Task: estimate the ML-r²SCAN+rVV10 result for Al2Te5 (space group I4/m).
Answer: direction-averaged coefficient of linear thermal expansion (CLTE) at 300 K 12.4 ppm/K

Q: What does ML-r2SCAN give for Mo3Ag4 (space group R-3)?
A: The direction-averaged coefficient of linear thermal expansion (CLTE) at 300 K is 13.6 ppm/K.

Q: What does ML-r²SCAN, quasi-harmonic to first order give for Zr3MgHfN6 (space group P21/m)?
A: The mean linear thermal expansion coefficient at 300 K from r2SCAN is 8.2 ppm/K.

Task: estimate the ML-r²SCAN, quasi-harmonic to first order result for Hf2MgO5 (space group Cmcm).
Answer: mean linear thermal expansion coefficient at 300 K from r2SCAN 5.1 ppm/K

Q: What does ML-r²SCAN, quasi-harmonic to first order give for NbMnN (space group P3m1)?
A: The mean linear thermal expansion coefficient at 300 K from r2SCAN is 7.5 ppm/K.

Q: What does ML-r2SCAN give for Y2Mn5Al3Co2 (space group P4/mmm)?
A: The direction-averaged coefficient of linear thermal expansion (CLTE) at 300 K is 12.0 ppm/K.

Task: estimate the ML-r²SCAN, quasi-harmonic to first order result for AuAgTi4 (space group P63/m).
Answer: mean linear thermal expansion coefficient at 300 K from r2SCAN 10.0 ppm/K

Q: What does ML-r2SCAN give for Be3Ga3SiNi7 (space group C2/m)?
A: The direction-averaged coefficient of linear thermal expansion (CLTE) at 300 K is 12.3 ppm/K.

Task: estimate the ML-r²SCAN+rVV10, quasi-harmonic to first order result for Bi8Gd13K19O40 (space group P1).
Answer: mean linear thermal expansion coefficient at 300 K from r2SCAN 8.3 ppm/K

Q: What does ML-r²SCAN, quasi-harmonic to first order give for Zn4Ti6Sr5Se2O4 (space group R3m)?
A: The mean linear thermal expansion coefficient at 300 K from r2SCAN is 12.0 ppm/K.

Q: What does ML-r²SCAN, quasi-harmonic to first order give for MnLi3N2 (space group Cmcm)?
A: The mean linear thermal expansion coefficient at 300 K from r2SCAN is 19.5 ppm/K.

Task: estimate the ML-r2SCAN result for In2AsN (space group P3).
Answer: direction-averaged coefficient of linear thermal expansion (CLTE) at 300 K 5.3 ppm/K

Q: What does ML-r²SCAN, quasi-harmonic to first order give for O3Co (space group Fm-3m)?
A: The mean linear thermal expansion coefficient at 300 K from r2SCAN is 14.8 ppm/K.

Task: estimate the ML-r2SCAN result for Ga2CaSi2 (space group P-3m1).
Answer: direction-averaged coefficient of linear thermal expansion (CLTE) at 300 K 12.3 ppm/K

Q: What does ML-r²SCAN, quasi-harmonic to first order give for AgGdSi (space group P4/nmm)?
A: The mean linear thermal expansion coefficient at 300 K from r2SCAN is 12.7 ppm/K.

Q: What does ML-r²SCAN, quasi-harmonic to first order give for Al4Zn2Ni3 (space group P63/mmc)?
A: The mean linear thermal expansion coefficient at 300 K from r2SCAN is 12.4 ppm/K.

Q: What does ML-r²SCAN, quasi-harmonic to first order give for Hf6ScN (space group C2/c)?
A: The mean linear thermal expansion coefficient at 300 K from r2SCAN is 6.7 ppm/K.

Task: estimate the ML-r²SCAN, quasi-harmonic to first order result for BiNiP (space group Pnma).
Answer: mean linear thermal expansion coefficient at 300 K from r2SCAN 13.3 ppm/K

Q: What does ML-r²SCAN, quasi-harmonic to first order give for ZrSiSb (space group P4/nmm)?
A: The mean linear thermal expansion coefficient at 300 K from r2SCAN is 9.9 ppm/K.

Task: estimate the ML-r2SCAN result for TiAl3N4 (space group Pm-3m).
Answer: direction-averaged coefficient of linear thermal expansion (CLTE) at 300 K 7.5 ppm/K

Q: What does ML-r2SCAN give for Ir3Fe3Lu (space group I4/mmm)?
A: The direction-averaged coefficient of linear thermal expansion (CLTE) at 300 K is 8.6 ppm/K.

Q: What does ML-r²SCAN, quasi-harmonic to first order give for Ca2P2O7 (dicalcium pyrophosphate) (space group C2/m)?
A: The mean linear thermal expansion coefficient at 300 K from r2SCAN is 4.8 ppm/K.

Task: estimate the ML-r²SCAN, quasi-harmonic to first order result for CoSe (cobalt(II) selenide) (space group P63/mmc).
Answer: mean linear thermal expansion coefficient at 300 K from r2SCAN 16.8 ppm/K

Q: What does ML-r²SCAN, quasi-harmonic to first order give for TaMgN2 (space group P4/mmm)?
A: The mean linear thermal expansion coefficient at 300 K from r2SCAN is 8.1 ppm/K.

Q: What does ML-r2SCAN give for Sr40Ga3Si21 (space group Pmm2)?
A: The direction-averaged coefficient of linear thermal expansion (CLTE) at 300 K is 14.0 ppm/K.

Q: What does ML-r²SCAN, quasi-harmonic to first order give for Ag6BaB4 (space group P6/mmm)?
A: The mean linear thermal expansion coefficient at 300 K from r2SCAN is 16.7 ppm/K.

Q: What does ML-r²SCAN, quasi-harmonic to first order give for CrF2 (chromium difluoride) (space group P42/mnm)?
A: The mean linear thermal expansion coefficient at 300 K from r2SCAN is 11.8 ppm/K.

Task: estimate the ML-r²SCAN, quasi-harmonic to first order result for LiAgFe2S4 (space group Pc).
Answer: mean linear thermal expansion coefficient at 300 K from r2SCAN 7.1 ppm/K

Q: What does ML-r2SCAN give for Zn3Tc11W9Si37 (space group P4)?
A: The direction-averaged coefficient of linear thermal expansion (CLTE) at 300 K is 7.2 ppm/K.

Task: estimate the ML-r²SCAN, quasi-harmonic to first order result for Sr2Ni (space group Cmcm).
Answer: mean linear thermal expansion coefficient at 300 K from r2SCAN 18.8 ppm/K

Task: estimate the ML-r²SCAN, quasi-harmonic to first order result for CuNi12Mn3 (space group P4/mmm).
Answer: mean linear thermal expansion coefficient at 300 K from r2SCAN 11.4 ppm/K

Q: What does ML-r²SCAN, quasi-harmonic to first order give for Lu2BaO4 (space group Pnma)?
A: The mean linear thermal expansion coefficient at 300 K from r2SCAN is 9.2 ppm/K.